ML estimates for materials that may not exist (not simulated directly).

At the ML-HSE06+SOC level, the Al0.5Ga0.5As/Si0.28125Ge0.71875 interface, pseudomorphic on GaAs(001) (remark: this method failed a lab check) shows a CBM of the second layer relative to the first layer of -0.32 eV.

At the ML-r2SCAN+D4 level, H6SO2 [#53] shows a modulus of rigidity of 5.6 GPa.

According to ML-r2SCAN+rVV10, YBi2I3 [#157] has an effective mass of electrons of 0.47 m0.

According to ML-PBEsol, Sr4CuTe2O11 [Immm] has a modulus of rigidity of 57 GPa.

At the ML-RPBE level, the La2NiS(0001) surface [#166] shows a ΔE_ads(CO) at the RPBE level of -1.49 eV.

According to ML-r2SCAN+rVV10 with HSE06 band edges, the D019 trititanium aluminide (10-10)/stannite-type Cu2CdSnTe4(001) interface (remark: this method failed a lab check) has an electron injection barrier of 0.34 eV.

According to ML-r2SCAN+U, BaPd(PO4)ClF [#14] has an effective mass of holes of 4.1 m0.

According to ML-r²SCAN, an amorphous SiO2–HfO2 dielectric stack incorporating a layer of Ca–Ag–O with cation fractions of 75% Ca and 25% Ag (remark: a learned potential made the glass; this method failed a lab check; the HfO2 is largely crystalline) has a threshold voltage shift of -1.034 V.